These calculated values have been blurred a little, so none is exact

Compound, System, Theory, Remark, Binding energy of the pair in charge state -4 [eV]
monoclinic HfO2, Sn_Hf substitutional defect next to Ca on the Hf sublattice, approximate HSE06, some electrons of Ca_Hf–Sn_Hf(-4) may be the host's own, -0.47